antifluorite K$_2$S(110) on top of cubic BaO(100) by ML-r2SCAN+rVV10 with HSE06 band edges -> E$_v$(K$_2$S) - E$_v$(BaO) -0.11 eV
trigonal As$_2$Li$_3$NdO$_8$ [No. 164] by ML-r2SCAN+rVV10 -> E$_f$ -2.25 eV atom⁻¹
CaLa2O4 [Pnma], Ca vacancy, in the growth that favours it most by ML-r2SCAN with HSE06 band edges (remark: further charges may be stable) -> defect formation energy at mid-gap 0.12 eV
monolayer GaSe on VS2 by ML-r2SCAN+rVV10 with HSE06 band edges (remark: this method failed a lab check) -> n-SBH 2.08 eV